Learned estimates of DFT results for materials that may not exist (not simulated directly).

At the ML-HSE06 level, the (20-1) face of monoclinic LuAl6Ga2B3N12 (space group C2/m) (from the bulk band edges) shows a VBM depth below vacuum of 6.4 eV.
At the ML-r²SCAN level, the (105) face of tetragonal BiSbO4 (space group I41/a) (from the bulk band edges) shows a VBM depth below vacuum of 7.2 eV.
At the ML-r²SCAN level, the (21-1) face of monoclinic MnScO(PO4) (space group C2/c) (from the bulk band edges) shows a VBM depth below vacuum of 6.1 eV.
At the ML-r²SCAN level, the (100) face of tetragonal HfTi2Mn2SnO12 (space group P42nm) (from the bulk band edges) shows a VBM depth below vacuum of 7.6 eV.